Learned estimates of DFT results for possibly hypothetical materials (not calculations)

ML-r2SCAN+rVV10 with HSE06 band edges predicts that F on Se's site in Mg2TeSe [Cm] (in the growth that favours it most) (remark: further charges may be stable) has a formation energy (charge 0, Fermi level at VBM) of 2.04 eV.
ML-DFT (r2SCAN) predicts that Sc3N4 [P4/mnc] has a vibrational Helmholtz energy A_vib at 298 K of 50 meV/atom.
ML-r2SCAN + SOC gives CsF₇Fe₂ [C2/c] a magnitude of the conduction-band spin splitting of 0.0 meV.
ML-DFT (r2SCAN) gives Gd₂Rh₄Sb₃Sn [P6̄m2] a product of resistivity and electron mean free path along the least favourable axis of 29.0 ×10⁻¹⁶ Ω m².
ML-r2SCAN+rVV10 predicts that Cd(0001)/Al₂SiO₅(001) (remark: this method failed a lab check) has a contact angle of 67 deg.
ML-r2SCAN+U gives AlGdO₅Ti [Pbam] (calculated at 300 K) a κ-weighted median phonon relaxation time of 17.2 ps.
ML-DFT (r2SCAN) predicts that TiNbSi2Sb2 [P4mm] has a DOS at the Fermi level (SOC included) of 0.295 per eV per atom.
ML-r2SCAN and HSE06 predicts that CaSmCuO3Br [P4/nmm] has an electronic polarisability of 13.9 Å³ per formula unit.